None of the values below was calculated or measured; each is a machine-learned estimate of what the named method would yield. Some random noise has been added.

Our ML-r2SCAN estimate of the dopant segregation energy (positive if the dopant prefers the semiconductor interior to every interface site) for a single Co interstitial at the interface that Ge(110) forms with HfGe (FeB type) (remark: an idealized interface) is -2.48 eV.
ML-r2SCAN puts the bulk-to-interface segregation energy for one B atom in an interstitial position at the interface of SiGe(110) with an overlayer of Ir2Si (remark: an idealized interface) at -1.8 eV.
For reference, the ML-r2SCAN dopant segregation energy (best interface site relative to the semiconductor interior, negative if the interface is preferred) for the Ti interstitial at the junction of NiAs2 and Si(001) (remark: an idealized interface) is -2.57 eV.
The short answer is that the ML-r2SCAN segregation energy (dopant energy at the best interface site minus that inside the semiconductor) for an interface between amorphous ZrO1.71N0.19 and SiGe3(001) containing the Bi-on-Si substitution (remark: an idealized interface; a learned potential made the glass) is -1.33 eV.
